Rough figures, taken from calculations and perturbed at random

zinc-blende boron arsenide, V_As-H_i associate | approximate HSE06 (remark: v_As–H_i(-1) can rearrange into a lower defect; v_As–H_i can rearrange into a lower defect; v_As(0) can rearrange into a lower defect) | binding energy of the complex ((V_As–H_i)′ from V_As^{×} + H_i′, positive if bound) 3.72 eV